Predictions of a model fitted to DFT for known or invented materials (not first-principles results)

According to ML-r²SCAN+rVV10, the Fe(110)/Tl(0001) interface, fit 3 (remark: this method failed a lab check) has a work of separation per unit area of 2.08 J/m2. According to ML-r²SCAN and HSE06, K6SrHf2O8 in P-1 has a static ε_r of 8.8. At the ML-r²SCAN with HSE06's shift level, amorphous Mg₈Ge₁₉Te₄₅S₂₈ (remark: a learned potential made the glass; this method failed a lab check) shows a predicted E_g (Tauc) of 0.89 eV. According to ML-DFT-r2SCAN, Au₃Tl₅ in Cmmm has a predicted E_gap of 0.00 eV. At the ML-r²SCAN+D4 level, Zn₃Se₂ in I4/mmm shows a heat of formation of -0.37 eV per atom. At the ML-r²SCAN+rVV10 level, amorphous (In₂O₃)₀.₄₈₃(Ga₂O₃)₀.₂₁₂(SnO₂)₀.₃₀₅ (remark: a learned potential made the glass) shows an E_form of -1.83 eV per atom. According to ML-HSE06+SOC, the InP/InₓAl₁₋ₓAs (x = 0.6875) heterojunction on InAs₀.₆₈₇₅Sb₀.₃₁₂₅(001) (remark: this method failed a lab check) has a conduction band discontinuity ΔE_c (positive if higher in In₀.₆₈₇₅Al₀.₃₁₂₅As) of -0.05 eV. At the ML-r²SCAN with HSE06's shift level, amorphous Y44Cu43Si13 oxide (remark: a learned potential made the glass; this method failed a lab check) shows a predicted E_g (Tauc) of 4.02 eV. According to ML-r²SCAN+rVV10, amorphous Ge20Si23Te25Se32 (remark: a learned potential made the glass) has an E_form of -0.13 eV per atom. According to ML-DFT-HSE06, the aluminum vacancy in Bi₄Al₂O₉ in P2₁/c (remark: further charges may be stable) has a (0/-1) charge transition level above the VBM of 1.13 eV. According to ML-DFT-r2SCAN, Na₂BaMg(PO₄)₂ in P-3 (at T = 300 K) has a monoisotopic lattice thermal conductivity of 1.97 W/(m K). According to ML-r²SCAN+rVV10, amorphous (SiO₂)₀.₇₉(ZrO₂)₀.₁₄(ZnO)₀.₀₇ (remark: a learned potential made the glass) has an E-modulus of 66 GPa.